cobalt monoboride (001) [Pnma] on a copper zinc germanium sulfide (001) [I-42m] substrate / ML-r2SCAN+rVV10 with HSE06 band edges (remark: this method failed a lab check) / Schottky barrier to the conduction band: 0.72 eV
titanium nitride (100) [Fm-3m] on a tantalum pentoxide (110) [C2/c] substrate / ML-r2SCAN+rVV10 with HSE06 band edges (remark: this method failed a lab check) / Schottky barrier to the conduction band: 0.79 eV
Ti2AlC(0001) [P63/mmc] on an indium oxide (110) [Ia-3] substrate / ML-r2SCAN+rVV10 with HSE06 band edges (remark: this method failed a lab check) / Schottky barrier to the conduction band: -0.52 eV
Im-3m Fe(110) on C2/m MgMoO4(110) / ML-r2SCAN+rVV10 with HSE06 band edges (remark: this method failed a lab check) / Schottky barrier to the conduction band: 1.03 eV
dinickel silicide (100) [Pnma] on a lanthanum oxyselenide (01-11) [P-3m1] substrate / ML-r2SCAN+rVV10 with HSE06 band edges (remark: this method failed a lab check) / Schottky barrier to the conduction band: 1.35 eV
AuZn(111) [Pm-3m] on a gallium(II) sulfide (0001) [P63/mmc] substrate / ML-r2SCAN+rVV10 with HSE06 band edges (remark: this method failed a lab check) / Schottky barrier to the conduction band: 0.34 eV
Hf3AlN(001) [Cmcm] on a platinum dioxide (010) [Pnnm] substrate / ML-r2SCAN+rVV10 with HSE06 band edges (remark: this method failed a lab check) / Schottky barrier to the conduction band: 0.84 eV
tantalum disilicide (0001) [P6422] on a strontium bismuth tantalate (100) [Cmc21] substrate / ML-r2SCAN+rVV10 with HSE06 band edges (remark: this method failed a lab check) / Schottky barrier to the conduction band: 0.80 eV
titanium nitride (100) [Fm-3m] on a distrontium silicide (100) [Pnma] substrate / ML-r2SCAN+rVV10 with HSE06 band edges (remark: this method failed a lab check) / Schottky barrier to the conduction band: 0.49 eV
Fm-3m Ir(110) on Cmc21 Bi2SiO5(110) / ML-r2SCAN+rVV10 with HSE06 band edges (remark: this method failed a lab check) / Schottky barrier to the conduction band: 1.50 eV
P6/mmm YGa2(11-20) on R3m InSe(0001) / ML-r2SCAN+rVV10 with HSE06 band edges (remark: this method failed a lab check) / Schottky barrier to the conduction band: 0.08 eV
cobalt disilicide (110) [Fm-3m] on a Hf2N2S(01-11) [P-3m1] substrate / ML-r2SCAN+rVV10 with HSE06 band edges (remark: this method failed a lab check) / Schottky barrier to the conduction band: 0.45 eV